Estimated by a model fitted to DFT

ML-estimated r2SCAN+rVV10 run on cubic CoSi(110)/orthorhombic Ti6Ge5(010) finished: work of separation W_sep = 3.12 J m-2
ML-estimated r2SCAN+rVV10 run on hexagonal NbSi2(0001)/tetragonal YSi2(001) finished: work of separation W_sep = 2.47 J m-2